Surrogate-model predictions

NbAs(101)/AlB2-type YSi2(10-11) interface | surrogate r2SCAN+rVV10 | work of separation (WoS): 2.02 J m-2
NbP(103)/WN(10-10) interface | surrogate r2SCAN+rVV10 | work of separation (WoS): 1.21 J m-2
YPtSb(100)/MgO(100) interface | surrogate r2SCAN+rVV10 | work of separation (WoS): 0.66 J m-2
ThRh3(111)/AuSn(0001) interface | surrogate r2SCAN+rVV10 | work of separation (WoS): 2.76 J m-2
Fe(110)/CuMnAs(100) interface | surrogate r2SCAN+rVV10 | work of separation (WoS): 3.45 J m-2
ErAs(100)/SrRuO3(100) interface | surrogate r2SCAN+rVV10 | work of separation (WoS): 2.13 J m-2
AuSn(10-11)/Cu2GeSe3(010) interface | surrogate r2SCAN+rVV10 (remark: this method failed a lab check: work of separation) | work of separation (WoS): 0.96 J m-2
MgAl2O4(110)/InGaAs2(100) [zincblende (110)] interface | surrogate r2SCAN+rVV10 | work of separation (WoS): 1.1 J m-2